Machine-learning estimates, not calculations

Within surrogate r2SCAN+rVV10, a copper gallium sulfide (110) [I-42d]/silver iodide (110) [F-43m] stack is found to have a work of separation of 0.3 J/m².
Within surrogate r2SCAN+rVV10, the interface between tungsten(110) and lithium chloride (001) (remark: this method failed a lab check: a work of adhesion's change between two substrates) is found to have a work of separation of 0.4 J/m².
an aluminum diboride (0001) [P6/mmm]/dihafnium silicide (101) [I4/mcm] stack was studied in surrogate r2SCAN+rVV10, where its work of separation equals 3.8 J/m².
Within surrogate r2SCAN+rVV10, the interface between Cu3Au(111) and C54-structured titanium disilicide (001) (remark: this method has passed no lab check, and failed one on pairs that react) is found to have a work of separation of 3.1 J/m².
Within surrogate r2SCAN+rVV10, Cmcm Fe3Al2Si4(021) on Pm-3m TbMg(110) is found to have a work of separation of 2.7 J/m².
Within surrogate r2SCAN+rVV10, a cesium sulfide (001) [Pnma]/silver chloride (100) [Fm-3m] stack is found to have a work of separation of 0.7 J/m².
Within surrogate r2SCAN+rVV10, a ruthenium dioxide (101) [P4_2/mnm]/germanium telluride (11-20) [R3m] stack (remark: this method failed a lab check: work of separation) is found to have a work of separation of 1 J/m².
Within surrogate r2SCAN+rVV10, the interface between strontium(001) and hafnium silicate (101) (remark: this method failed a lab check: a work of adhesion's change between two substrates) is found to have a work of separation of 1.4 J/m².
Within surrogate r2SCAN+rVV10, a LiPd(10-10) [P-6m2]/SrTl(110) [Pm-3m] stack is found to have a work of separation of 2.5 J/m².
the interface between CuAu(101) and N-terminated ε-TaN-structured tantalum nitride (11−21) was studied in surrogate r2SCAN+rVV10 (remark: this method has passed no lab check, and failed one on pairs that react), where its work of separation equals 2.2 J/m².
Within surrogate r2SCAN+rVV10, a tantalum hemicarbide (0001) [P-3m1]/La4Ti3O12(0001) [R-3] stack (remark: this method failed a lab check: work of separation) is found to have a work of separation of 1.8 J/m².
Within surrogate r2SCAN+rVV10, a tungsten mononitride (0001) [P-6m2]/FeCo(110) [Pm-3m] stack is found to have a work of separation of 5.9 J/m².